Estimates from a network trained on simulations for possibly hypothetical materials:

Calculations on HgBe4Te4 (space group R3m, No. 160) with an ML model of an optimally tuned hybrid with spin-orbit coupling yield an estimated E_gap of 1.51 eV.
With ML-evGW0, we obtain for AlMo3O6 (space group P63/m) an estimated E_gap of 1.86 eV.
Calculations on TmSc3ZnSO10 (space group P63/mmc, No. 194) with an ML model of an optimally tuned hybrid (remark: 4f levels left out) yield an estimated E_gap of 5.50 eV.
Calculations on Rb2HfZrTl2F12 (space group Pmc21, No. 26) with ML-HSE06 hybrid DFT yield an estimated E_gap of 6.17 eV.
Calculations on BaCoIrO6 (space group C2, No. 5) with ML-HSE06 hybrid DFT yield an estimated E_gap of 1.37 eV.
With ML-HSE06 hybrid DFT, we obtain for Sr20Al3Zn13Ag33 (space group P-6m2, No. 187) an estimated E_gap of 0.00 eV.
Calculations on SrAg15CdGa8Al7Se32 (space group P-4) with ML-HSEsol yield an estimated E_gap of 1.82 eV.
With ML-GW (G₀W₀@HSE06), we obtain for Si6C (space group R-3m) an estimated E_gap of 0.59 eV.
Calculations on TlNiWF9 (space group Immm, No. 71) with ML-HSE06 hybrid DFT yield an estimated E_gap of 4.65 eV.
Calculations on MgCdZn2S4 (space group I-42m, No. 121) with ML-HSEsol yield an estimated E_gap of 3.23 eV.
Calculations on Fr2MnTe8 (space group Pn-3, No. 201) with ML-HSE06 hybrid DFT yield an estimated E_gap of 1.40 eV.
Calculations on Na6ZrSc3In3Se15 (space group P21/m, No. 11) with an ML model of an optimally tuned hybrid with spin-orbit coupling yield an estimated E_gap of 1.62 eV.
Calculations on KGd2NbO6 (space group C2/m, No. 12) with ML-HSE06 hybrid DFT yield an estimated E_gap of 5.22 eV.
Calculations on TiH4C2NO2 (space group P-4m2) with ML-GW (G₀W₀@r2SCAN) yield an estimated E_gap of 4.26 eV.
With ML-HSE06 hybrid DFT, we obtain for SnMnN2 (space group Cmce) an estimated E_gap of 0.64 eV.
Calculations on BaGe2O5 (space group Pnma, No. 62) with ML-HSE06 hybrid DFT yield an estimated E_gap of 5.02 eV.
With ML-DD-r2SCANH with spin-orbit coupling, we obtain for C10H8N4O3S (space group P21) an estimated E_gap of 4.97 eV.
Calculations on YBi2GaO6 (space group R3) with ML-HSE06 hybrid DFT yield an estimated E_gap of 4.24 eV.
Calculations on GaCo4Rh3O12 (space group P42/mmc, No. 131) with ML-HSE06 hybrid DFT yield an estimated E_gap of 1.76 eV.
Calculations on TaCuNi (space group P-62m, No. 189) with ML-HSE06 hybrid DFT yield an estimated E_gap of 0.00 eV.
With ML-HSE06 hybrid DFT, we obtain for In2I2Cl (space group C2/m, No. 12) an estimated E_gap of 2.21 eV.
Calculations on FrVSe3 (space group C2221) with ML-HSE06 hybrid DFT yield an estimated E_gap of 1.09 eV.
Calculations on KHoBeF6 (space group P21/m, No. 11) with ML-HSE06 hybrid DFT (remark: 4f levels left out) yield an estimated E_gap of 9.89 eV.
Calculations on Mg2Ga2Se2S3 (space group P-3m1, No. 164) with ML-HSE06 hybrid DFT yield an estimated E_gap of 2.24 eV.